Please note that all values here are machine-learned estimates of the indicated method's results, not actual calculations or measurements. Some random noise has been added.

The predicted interfacial dopant segregation energy for Zn at an interstitial site located at the Si (100)/Ca5Ge3 boundary (remark: an idealized interface), using ML-estimated DFT-r2SCAN, is -1.53 eV.
For the Mg_Si substitutional defect at the junction of Yb and Si (110) (remark: an idealized interface), the interfacial segregation energy at the ML-estimated DFT-r2SCAN level of theory is -3.18 eV.
Estimated dopant segregation energy for Bi on a host lattice site at the interface of SiGe (110) with an overlayer of Mg (hcp) (remark: an idealized interface) (ML-estimated DFT-r2SCAN): -1.82 eV.
Checked the ML-estimated DFT-r2SCAN best-site segregation energy for NbPt2 (relaxed from COD 1523673) on Si (111) with the Mg-on-Si substitution at the interface (remark: an idealized interface) and got -2.5 eV.
Note on the Fe_i defect sitting between the V film and the Si (110) surface (remark: an idealized interface): best-site segregation energy with ML-estimated DFT-r2SCAN is -2.33 eV.
The predicted segregation energy (minimum dopant energy over interface sites minus its energy within the semiconductor) for an extra Mn atom between lattice sites at the interface of Si (100) with an overlayer of V2B3 (remark: an idealized interface), using ML-estimated DFT-r2SCAN, is -2.82 eV.
Question: For Cr at an interstitial site at the junction of V3Ge and Ge (110) (remark: an idealized interface), what is the segregation energy (negative when the best interface site is more stable than a site inside the semiconductor) in ML-estimated DFT-r2SCAN? Answer: -3.73 eV.
Next is P occupying one Si site located at the Si (100)/Pd boundary (remark: an idealized interface), where ML-estimated DFT-r2SCAN puts the segregation energy (best interface site versus semiconductor bulk, negative values favour pile-up) at -1.0 eV.
The ML-estimated DFT-r2SCAN prediction for the segregation energy (final minus initial energy as the dopant leaves the semiconductor interior for the best interface site) of the ZrC (rock salt)/Si (110) heterointerface hosting the Ni_i defect (remark: an idealized interface) is -2.0 eV.
